Estimates, from a fitted model

# ML-estimated Debye temperature [K]; ML-estimated enthalpy of formation [eV per atom]
PdNa2S2 = 266, -1.0
Ho0.15Er1.85Ni1.78In = 250, -0.55
Zn2NdSi2 = 366, -0.48
Pt2ScSi = 301, -1.1
DyV0.42Bi1.58 = 161, -0.68
LaCe0.3977Pr0.5723Sb2 = 216, -1.3
In0.2Si3.13Ni0.68Lu0.8 = 456, -0.47
Zn2K3SbO6 = 377, -1.8
Pd3Ga14 = 301, -0.29
ScWTi = 260, -0.05
Zr3Co2 = 265, -0.32
Y4.5GaFe0.5Co5 = 270, -0.30
Ti1.9Fe0.1GeC = 583, -0.8
Ba0.75Sr0.25Pb3 [P6_3/mmc] = 128, -0.46
RhIn2Pt = 234, -0.56
Mo4Al20.6Se0.4 = 553, -0.24
Co3CdC = 415, 0.08
TaPb0.37Zn0.63S2 = 229, -1.0
Be13Ca = 1061, -0.07
CdEuB = 247, -0.32
Cu0.85Ni0.15 [Fm-3m] = 362, -0.01
MnTiP = 568, -1.0
Nb12.08Co0.92 = 281, -0.03
TiAsPt2 = 204, -0.73
BiO = 191, -1.0
Nb0.63Mo0.37B2 = 816, -0.62
Be13Sr = 941, -0.04
BiVZr = 257, -0.38
Gd0.9Ho0.1Ni1.7P2 = 391, -1.1
Si3V [C2/m] = 735, -0.31
Mn0.9Co0.1As2S4 [Pnma] = 226, -0.41
CrAlCu2 = 358, -0.11